Within ML-r2SCAN meta-GGA, Ga2SiO (space group I-42d) is found to have a hole mass (in the ab plane) of 0.58 m_e.